Within ML-DFT-r2SCAN, Mn₄TaZr (R3m) is found to have a Fermi-level density of states of 0.686 per eV per atom. Within ML-DFT-r2SCAN, Cu3TiPt8 (R-3m) is found to have a Fermi-level density of states of 0.658 per eV per atom.